These notes report only estimates from a machine-learned model of what the named methods would give, not calculations or measurements. Some random noise has been added.

For a system consisting of Cu(111) in contact with Sr-ended orthorhombic perovskite-type SrZrO3(101) across an interface containing 3.0e14 B atoms per square centimetre (remark: this method failed a lab check: a work of adhesion's change between two substrates), the estimated r2SCAN+rVV10 interfacial work of separation is 1.8 J/m².
Using estimated HSE06, we find that the interstitial trapping energy for interstitial W attached to a vacancy whose nearest neighbours include one Ga in germanium (remark: all defects neutral) is about 3.4 eV.
Result for La substituting for Ti with a single Sc interstitial as its nearest neighbour in rutile TiO2, estimated HSE06 level, neutral-pair binding energy: 3.4 eV.
The estimated HSE06 binding energy (drop in energy from two distant neutral defects to one neutral pair) for interstitial W as a nearest neighbour of one B atom in an interstitial position in zinc-blende GaAs is 1.7 eV.
The short answer is that the estimated HSE06 total complex binding energy (summed formation energies of the neutral constituents minus that of the neutral cluster) for the dopant-decorated vacancy TeIn2V in Si is 6.23 eV.
For N occupying one Ge site and Nb on the Si sublattice on neighbouring sites in SiGe (F-43m), the defect-pair binding energy (all species neutral, positive for attraction) expected from estimated HSE06 is 2.8 eV.
With the estimated r2SCAN+rVV10 functional, the relaxed separation energy per unit area for a film of Cu3Au(111) on Co-ended FeSi-type CoSi(111) with Cl at a coverage of 0.38 ML at the interface (remark: this method has passed no lab check, and failed one on pairs that react) works out to about 0.7 J/m2.
The table lists the estimated r2SCAN+rVV10 relaxed adhesion energy (work per area to split the interface, minimized over which surface keeps the impurity) for Mg(0001)/Ti-ended Ti2AlN(0001) (211 MAX structure) with 11.1 F atoms per square nanometre between film and substrate (remark: this method has passed no lab check, and failed one on pairs that react) as 0.4 J/m².
Modelling substitutional Te on the As site directly beside an extra H atom between lattice sites in zinc-blende AlAs with estimated HSE06, one finds that the neutral complex binding energy is 0.4 eV.
For the Ag(111)/Ti-ended Ti2AlC(0001) (211 MAX structure) interface after the addition of 1.2e15 Cl atoms per square centimetre (remark: this method has passed no lab check, and failed one on pairs that react), estimated r2SCAN+rVV10 gives the relaxed work of adhesion as 0.47 J/m2.
Q: What is the estimated r2SCAN relaxed separation work (lower of the values for leaving the impurity on the film or on the substrate) for an overlayer of In(101) on rock salt-type VN(001) with Si impurities at 1.4e15 cm⁻² at the buried interface (remark: not checked against measurements)? A: 0.6 J/m2.
For Pd(001) on B-ended Mo2B(001) (CuAl2 structure) with Cl at 0.22 monolayer coverage between them (remark: not checked against measurements), we find the estimated r2SCAN work of separation (relaxed, with the impurity staying on whichever surface gives the lower energy) to be 1.7 J/m².
Q: What is the estimated HSE06 binding energy for the Zr-on-Ge substitution with interstitial N as its nearest neighbour in SiGe, ordered as zinc blende (the real alloy is random) (remark: all defects neutral)? A: 2.76 eV.
With exchange and correlation described by estimated r2SCAN+rVV10, the relaxed adhesion energy (work per area to split the interface, minimized over which surface keeps the impurity) for the CoAl(110)/WSi-ended W5Si3-type W5Si3(110) stack with P impurities at 1.0e15 cm⁻² between the layers (remark: this method has passed no lab check, and failed one on pairs that react) is about 2.46 J/m².
Next is Fe(110)/rock salt-type NaCl(110) with 0.17 ML of F between film and substrate (remark: this method failed a lab check: a work of adhesion's change between two substrates), where estimated r2SCAN+rVV10 puts the relaxed work of separation (cost per unit area of detaching the film, with the impurity on the more favourable face) at about 0.6 J/m².
Property: energy of segregation (dopant at the optimal interface site minus dopant in the semiconductor); system: an extra Cl atom between lattice sites at the interface between amorphous Zr0.9Al0.1O1.95 and Si(001) (remark: an idealized interface; a learned potential made the glass); estimated r2SCAN value: -5.3 eV.
If you need the binding energy (cost of moving the two defects far apart, all species neutral) for the Cr_i defect immediately neighbouring a single Ca atom replacing Ge in SiGe, estimated HSE06 gives 2.0 eV.
